Compound & Space group & Case & Theory & Remark & Result \\
\hline
carborundum (SiC) & No. 186 & gallium at the silicon position (Ga_Si) & an ML model of the study of a defect (r²SCAN, against HSE06's band edges, with one trapped carrier's self-interaction removed) & further charges may be stable & defect formation enthalpy at mid-gap EF under the growth conditions most favourable to the defect 1.17 eV \\
NSbSr₃ & No. 194 & interstitial hydrogen atom (Hᵢ), at the chemical potential limit most favorable to the defect & ML-r²SCAN+rVV10 with HSE06 band edges & further charges may be stable & midgap formation energy 0.36 eV \\
CaLaS₆SrTa & No. 7 & thulium at the lanthanum position (Tm_La), at the chemical potential limit most favorable to the defect & ML-r²SCAN with HSE06 band edges & further charges may be stable & midgap formation energy 0.48 eV \\
Na6CdCl8 & Fm-3m & In on Cd's site, in the growth that favours it most & ML-r²SCAN with HSE06 band edges & further charges may be stable & midgap formation energy -0.21 eV \\
spinel zinc rhodate & - & lithium at the zinc position (Li_Zn), at the chemical potential limit most favorable to the defect & ML-r²SCAN with HSE06 band edges & further charges may be stable & midgap formation energy -0.15 eV \\
germanium(IV) oxide (GeO₂) & No. 92 & interstitial silver atom (Agᵢ) & an ML model of the study of a defect (r²SCAN, against HSE06's band edges, with one trapped carrier's self-interaction removed) & further charges may be stable & defect formation enthalpy at mid-gap EF under the growth conditions most favourable to the defect 0.78 eV \\
Ag₂Au₂B₄OSSe₆ & No. 5 & nitrogen at the sulfur position (N_S), at the chemical potential limit most favorable to the defect & ML-r²SCAN with HSE06 band edges & further charges may be stable & midgap formation energy 2.24 eV \\
LaCuOSe & P4/nmm & C on O's site, in the growth that favours it most & ML-r²SCAN with HSE06 band edges & further charges may be stable & midgap formation energy 4.96 eV \\